Estimates, from a fitted model

For each compound: ML-estimated average volume per atom [Å³]; ML-estimated formation energy [eV/atom]
Si7Ru3: 13.72, -0.45
C$_{9.6}$In$_{0.4}$H$_{8}$Br$_{4}$CuN$_{2}$ (P$\bar{1}$): 14.50, -0.12
Sr2MgCrO6: 11.94, -2.71
NaTe2MoH2O9 (P3221): 13.28, -1.46
In$_{4}$Mn$_{2}$Si$_{5}$O$_{18}$ (Cccm): 12.05, -2.57
CsGa$_{0.8}$Al$_{0.2}$BP$_{2}$HO$_{9}$: 12.70, -2.47
CoP$_{2}$H$_{7}$C$_{2}$NO$_{6}$ (P2$_{1}$/c): 9.42, -1.13
H$_{10}$PtC$_{2}$Cl$_{2}$O$_{2}$: 10.77, -0.58
Cs12SrCrFe4O13: 24.3, -1.75
SnNb$_{3}$Te$_{6}$: 27.1, -0.55
VAsN$_{0.97}$Br$_{0.03}$O$_{6}$: 13.89, -1.28
SbSe: 27.4, -0.23
NaAs$_{2}$HO$_{6}$: 11.78, -1.54
LaGa5.95Al0.05: 20.3, -0.37
Sn$_{4}$TeH$_{8}$O$_{2}$F$_{4}$: 15.13, -1.04
PdK$_{2}$Br$_{6}$: 30.1, -1.12
BBrY: 20.2, -1.37
Cr$_{2}$Si$_{6}$H$_{14}$S$_{2}$N$_{4}$O$_{7}$: 12.00, -1.15
PZn$_{3}$: 18.01, -0.16
Zn$_{0.7}$Cd$_{0.3}$Se (F$\bar{4}$3m): 24.1, -0.80
Co$_{4}$Fe$_{2}$O$_{9}$: 9.73, -1.47
Co$_{3}$Ni$_{2}$H$_{29}$N$_{7}$Cl$_{7}$O$_{7}$: 10.12, -0.81
LiO$_{0.05}$Se$_{1.95}$: 21.1, -0.67
In$_{2}$P$_{6}$O: 20.0, -0.43
BH$_{3}$SF$_{4}$ (P$\bar{1}$): 11.95, -1.78
H$_{8}$C$_{6}$BrSO: 11.33, -0.12
WNd$_{6}$O$_{12}$: 14.90, -3.49
Ta$_{6}$K$_{8}$O$_{19}$: 14.19, -2.84
Zn$_{2}$H$_{8}$S$_{3}$Cl$_{2}$O$_{12}$: 11.15, -1.31
Ag$_{2}$KP$_{3}$H$_{2}$O$_{10}$: 12.99, -1.91
CoAlZr: 15.84, -0.55
TiCo2O5 (Cmcm): 10.42, -2.05